Predictions of a model fitted to DFT for known or invented materials:

When the (10-12) surface of SrCa2P2 in P-3m1 (from the bulk band edges) is calculated with ML-r2SCAN+rVV10, the electron affinity is 1.61 eV.

We ran ML-r2SCAN+rVV10 on HoMg(100) [Pm-3m] with a Sc2C(01-11) [P-3m1] overlayer, lattice match 3 and found that its contact potential is 0.09 eV.

When Zn3Be2Mg4S9 in I-4m2, tetragonal is calculated with ML-r2SCAN, the strongest infrared line's intensity is 1635 km/mol.

When CaZrAs2O8 in I-4m2, tetragonal is calculated with ML-r2SCAN, the largest longitudinal d is 2.3 pC/N.

When an Ag(111)/LiF(001) stack is calculated with ML-r2SCAN+rVV10, the spacing is 3.00 Å.

When Os15NiAs32 in C2/m, monoclinic is calculated with ML-HSE06, the estimated band gap with spin-orbit coupling is 0.70 eV.

When Zn4PF10 in C2/m, monoclinic (300 K) is calculated with ML-r2SCAN+U, the median speed (heat carriers) is 2.18 km/s.

We ran ML-r2SCAN shifted to the HSE06 gap on Rb4As2O7 in P63/mmc, hexagonal and found that its refractive index at 589 nm (along c) is 1.59.

When Cs2SiF6 in Fm-3m, cubic is calculated with ML-HSE06, the reflectance below the gap is 0.0275.

When WAl6MgO12 in P-1, triclinic is calculated with ML-r2SCAN+U shifted to the HSE06 gap, the estimated onset above band gap is 0.822 eV.

We ran ML-r2SCAN on Al8Mn4Gd in I4/mmm, tetragonal and found that its Poisson ratio is 0.166.

When LaScO3 in C2 is calculated with ML-r2SCAN, the largest shear d is 5.7 pC/N.

We ran ML-r2SCAN+rVV10 on CuInSe2(110) [I-42d] with a SrMoO4(001) [I41/a] overlayer and found that its interface dipole is -0.85 eV.

We ran ML-r2SCAN+U on W4NiBa2O10Cl2 in P-1, triclinic and found that its density is 7.33 g/cm³.

When AuNi3Sc2 in P63/mmc, hexagonal is calculated with ML-r2SCAN, the states at the Fermi level is 0.597 per eV per atom.

When Se vacancy in In2Se2Te in I41md (in the growth that favours it most) is calculated with ML-r2SCAN+rVV10 with HSE06 band edges (remark: further charges may be stable), the formation energy with Fermi level at valence band top (charge -1) is 3.09 eV.